Crystal  Space group  Case  Theory  Remark  Result
WYN3  C2/c  H_i center  ML-DD-RSH-CAM  further charges may be stable  (1+/0) level relative to the valence band maximum 3.0 eV
Hf3NiAl8  C2/m  -  ML-DFT (PBEsol)  -  formation energy per atom -0.5 eV atom⁻¹
In3S4  P-43m  (110) surface  an ML model of the study of adsorption in HSE06 (starting from r2SCAN's structures)  -  E_ads of OH (HSE06) 0.4 eV
Mg3N2  R32  -  ML-DD-RSH-CAM  -  estimated bandgap 3.0 eV
AlSb0.5625As0.4375–In0.1875Al0.8125As0.6875Sb0.3125 heterointerface on Zn0.625Cd0.375Se(001)  -  -  ML-HSE06 + spin-orbit coupling  this method failed a lab check  valence band offset E_v(AlAs0.4375Sb0.5625) − E_v(In0.1875Al0.8125As0.6875Sb0.3125) 0.1 eV
LuRa2SbO6  Fm-3m  -  ML-r2SCAN meta-GGA  without LO-TO splitting  ω_max(Γ) 730 cm-1
amorphous SiO2/HfO2 with an oxide layer of 75% Sn and 25% Dy  -  -  ML-r2SCAN meta-GGA  a learned potential made the glass; this method failed a lab check; the HfO2 is largely crystalline  V_th shift -0.10 V
Ru(0001)/Nb-terminated Nb2AlC(0001)  -  -  ML-r2SCAN+rVV10  this method failed a lab check  work of separation 5.9 J m⁻²
WNbCuO6  P-421m  -  ML-r2SCAN0  -  formation energy per atom -2.3 eV atom⁻¹
MnTlFrCl4  P-1  -  ML-r2SCAN+U+rVV10  -  CBM effective mass 1.2 m_e
GaSb–Ga0.9375In0.0625Sb heterointerface on In0.81Al0.19As(001)  -  -  ML-HSE06 + spin-orbit coupling  this method failed a lab check  valence band offset E_v(GaSb) − E_v(In0.0625Ga0.9375Sb) 0.0 eV
a-SiO2/tungsten oxide/a-HfO2 heterostructure with an interlayer cation sheet density of 3.6×10¹⁴ cm⁻²  -  -  ML-r2SCAN meta-GGA  a learned potential made the glass; this method failed a lab check; the HfO2 is largely crystalline  V_th shift -0.22 V
a-Si0.47Al0.25Zr0.19Zn0.09O1.78  -  -  ML-r2SCAN meta-GGA  a learned potential made the glass  total dielectric constant (electronic + ionic) 8
BSbO4  Cmmm  -  ML-r2SCAN, quasi-harmonic to first order  -  r2SCAN-calculated average linear thermal expansivity at room temperature 5 ppm/K
V8Ga2C3N3  P-3m1  -  ML-r2SCAN meta-GGA  -  unscreened plasma frequency 2.4 eV
CrPb2SbO6(11-2)  C2/m  -  ML-r2SCAN+U  -  ionisation energy 5.4 eV
ScDy  Fm-3m  -  ML-HSE06 hybrid DFT  4f levels left out  estimated bandgap 0.0 eV
Be2Ru2Th(001)  Fddd  -  ML-RPBE  -  E_ad of H using RPBE -0.6 eV
Sr0.5Ba0.5HfO3–PbZrO3 heterointerface on Ba0.5Sr0.5Sn0.25Ge0.75O3(001)  -  -  an ML model of a dielectric-dependent hybrid + spin-orbit coupling  this method failed a lab check  conduction band offset E_c(PbZrO3) − E_c(Ba0.5Sr0.5HfO3) -1.4 eV
Sb2Se5  P21212  -  ML-r2SCANh  -  electronic dielectric constant 8
InSi5Sb4  I4/mmm  -  ML-r2SCAN+rVV10  -  estimated bandgap 0.0 eV
CuRbSb2Cl8  P-1  -  ML-r2SCAN meta-GGA  -  ion-clamped dielectric constant (r²SCAN) 3.8
NbSe2–1L PtSe2 interface  -  -  ML-r2SCAN+rVV10  -  unrelaxed work of separation W_sep 0.3 J m⁻²
Ba12Se9S2O  C2/c  -  ML-r2SCAN+rVV10  -  CBM effective mass 0.6 m_e
Cd0.5625Zn0.4375Se–ZnSe heterointerface on Zn0.5Cd0.5Se(001)  -  -  ML-HSE06 + spin-orbit coupling  this method failed a lab check  conduction band offset E_c(ZnSe) − E_c(Zn0.4375Cd0.5625Se) 0.4 eV
HfZnAg2Se2S2(001)  C2  -  ML-r2SCAN+rVV10  -  E_surf 0.5 J m⁻²
C38H38O4  P-1  V_O center  ML-DD-RSH-CAM  further charges may be stable  (1+/0) level relative to the valence band maximum 1.7 eV
WNb6Ta2(100)  P-1  -  ML-r2SCAN meta-GGA  -  E_surf 2.6 J m⁻²
HfSr6TeO7(20-1)  C2/m  -  an ML model of the study of adsorption in HSE06+D4 (starting from r2SCAN's structures)  -  ΔE_F* (HSE06+D4) -0.8 eV
BaCo3Si2  P6/mmm  -  ML-r2SCAN meta-GGA  -  unscreened plasma frequency 3.7 eV
a-Sc0.6Si0.4O1.03N0.44/4H-SiC  -  -  ML-r2SCAN with hybrid band edges  a learned potential made the glass; this method failed a lab check  conduction band offset E_c(Sc0.6Si0.4O1.03N0.44) − E_c(4H-SiC) 1.1 eV
Y2SeI2  R-3m  -  ML-r2SCAN meta-GGA  -  formation energy per atom -1.8 eV atom⁻¹